* Hf12Sb3PbC4 (P1): ML-r2SCAN, quasi-harmonic to first order direction-averaged linear expansion coefficient α_L(300 K) computed with the r2SCAN functional 7 ppm/°C
* AlTiMoO6 (P4_2nm): ML-HSE06 high-frequency relative permittivity 5.7
* In0.4375Al0.5625As0.375P0.625/Al0.3125Ga0.6875As heterostructure on GaAs(001): ML-HSE06 + spin-orbit coupling (remark: this method failed a lab check) valence band discontinuity ΔE_v (positive if higher in In0.4375Al0.5625As0.375P0.625) -0.4 eV
* iron diselenide (FeSe2) (Pnnm), F_Se center: ML-HSE06 (remark: further charges may be stable) (0/−1) CTL above the VBM 1.0 eV
* Li3AlS3 (Pnma), F_S center, at the allowed chemical potentials that minimize its formation energy: ML-r2SCAN with HSE06 band edges (remark: further charges may be stable) defect formation energy with E_F halfway between the VBM and CBM 1.0 eV
* (001)-oriented Pd3Sn surface (I4/mmm): ML-r2SCAN vacuum work function 4.5 eV
* Sm2Hf2O5Se2 (I4/mmm), V_O center: ML-DD-RSH-CAM (remark: further charges may be stable; 4f levels left out) (+1/0) CTL above the VBM 1.8 eV
* Mg6MnS8 (Fm-3m): ML-r2SCAN and HSE06 static relative permittivity 13
* Dy4GaAg10Bi2S14 (P21/m), Ag and Bi on each other's sites, charge: 0: ML-r2SCAN energy required to interchange two atoms on nearby lattice sites 0.3 eV
* Bi6TeO12 (R-3), C_O center: ML-HSE06 (remark: further charges may be stable) (0/−1) CTL above the VBM 2.2 eV
* KMo2BiO8 (C2/c): ML-r2SCAN (remark: without LO-TO splitting) top zone-centre optical mode 917 cm⁻¹
* single-layer WSe2 on a CoSi2(111) electrode: ML-r2SCAN+rVV10 with HSE06 band edges (remark: this method failed a lab check) barrier height Φ_Bn 1.5 eV